Estimates, from a fitted model

Columns: ML-estimated thermal conductivity [W/(m K)]; ML-estimated Debye temperature [K]; ML-estimated modulus of rigidity [GPa]; ML-estimated elastic modulus E [GPa]
Co3P is 3.6 426 74 200
K7Sm3F16 is 1.8 284 17.2 44
cerium rhodium arsenide Ce₄Rh₄As is 2.7 187 24.6 69
Zr0.98Cu0.02S2 is 7.3 277 25.4 62
Cu₃F₁₂K₂Zr is 1.6 312 22.1 56
CuSbSCl2 is 1.0 228 17.4 44
Sn0.4Ge0.6 is 9 278 34.7 80
barium strontium iodide Ba₀.₇₇Sr₀.₂₃I₂ is 0.56 133 9.6 25
Sn2PtS4 is 2.7 248 30.4 78
iron copper selenide FeCu₃Se₄ (space group I4̄3m) is 5.0 219 17.7 47
Cd0.41Mn0.59Te is 1.7 165 13.9 37
SrSc₂CdS₂O₉ is 1.4 384 32.9 90
Ir0.9As0.588Sb0.252Se is 7.1 324 86 220
yttrium cobalt oxide Y₃Co₅O₁₂ (space group Ia3̄d) is 8 571 88 230
IHSO3 is 1.9 175 6.4 16
MnAl(CO₃)₂ is 5.2 625 62 150